ML estimates for possibly hypothetical materials (not calculations)

ML-hybrid DFT (HSE06) run on As5 Be3 Ca2 P5 Sn5 [I212121, no. 24], Pt_i defect (remark: further charges may be stable) finished: transition level above valence band (+1/0) = 0.23 eV
ML-DFT (r2SCAN) run on Pt3 Sn1(221) surface [Pm-3m, no. 221] finished: surface energy = 1.53 J/m2
ML-r²SCAN+rVV10 run on Cd2 Se9 Sn3 Zn1 [Pnnm, no. 58] finished: formation energy = -0.52 eV/atom
ML-r²SCAN+rVV10 run on F2 O2 P1 Tl1 [Cmcm, no. 63] finished: electron effective mass = 0.70 m_e
ML-hybrid DFT (HSE06) run on K3AsSe4 [Pnma], (010) surface, from the bulk band edges finished: ionization potential = 4.49 eV
ML-DFT (r2SCAN) run on Re4 Si6 W3 Zr5 [Amm2, no. 38] finished: shear modulus = 130 GPa
ML-HSE06 with spin–orbit coupling run on O24 Sr1 Ti4 V6 [R-3, no. 148] finished: electron effective mass = 1.92 m_e
ML-DFT (r2SCAN) run on a-Se0.38As0.33Pb0.24Si0.05 (remark: a learned potential made the glass) finished: static dielectric constant = 21.0
ML-r²SCAN+rVV10 run on amorphous boron tungsten oxynitride (W/(B+W) = 0.27, N/(N+O) = 0.52) (remark: a learned potential made the glass) finished: Young's modulus = 93 GPa
ML-DFT (r2SCAN) run on Ac4 N2 S1 Se2 [P21/m, no. 11] finished: electronic permittivity = 6.17
ML-RPBE run on C2 S2 Y1 Zr3(10-11) surface [P3m1, no. 156] finished: adsorption energy of Cl by RPBE = -2.70 eV
ML-r²SCAN+rVV10 with HSE06 band edges run on P63/mmc Mg(0001) contact on P-3m1 SnS2(0001) (remark: this method failed a lab check) finished: electron barrier = 0.50 eV